Estimated by a model fitted to DFT

[ML-predicted HSE06] diamond cubic Si, first-neighbour pair formed by the Sn_Si substitutional defect and substitutional Ag on the Si site: binding energy (positive if they attract) (Ag_Si(-1) + Sn_Si(0) → Ag_Si–Sn_Si(-1)) = 0.31 eV
[ML-HSE06] diamond-cubic Ge, interstitial H and Zn substituting for Ge on neighbouring sites: binding energy (positive if they attract) (between neutral defects) = 1.77 eV